# ML estimates for real and hypothetical materials

When TlHoS2 (space group Fmm2) is calculated with ML-r²SCAN and r²SCAN+rVV10, the ionic permittivity is 17.6.
We ran ML-r2SCAN meta-GGA on Rb2V4O11 (space group C2/m) and found that its gap slope with pressure is 6 meV/GPa.
We ran ML-r2SCAN meta-GGA on KAs (space group P21/c) and found that its refractive index is 2.51.
When RbSc2Cl6 (space group P-31m) is calculated with ML-r²SCAN+U+rVV10 shifted to the HSE06 gap, the onset of direct absorption at 1 per μm is 0.87 eV.
We ran ML-r²SCAN+U on NaSrFeWO5F (space group C2) and found that its predicted least direct gap is 2.18 eV.
When Ti5In6Ag2Rh5 (space group I4/mmm) is calculated with ML-r2SCAN meta-GGA, the rms Fermi velocity is 3.01 ×10⁵ m/s.
We ran ML-r²SCAN shifted to the HSE06 gap on BaZn(SeO3)Br2 (space group Pnma) and found that its birefringence at long wavelengths is 0.077.
When Ba2Sr2SeS3 (space group P-1) is calculated with ML-r²SCAN+rVV10 shifted to the HSE06 gap, the Abbe number is 15.0.